Neural-network predictions (not simulated directly)

ML-DFT-r2SCAN gives Pb4Os6O19 (space group I23) a DOS at the Fermi level of 0.202 per eV per atom.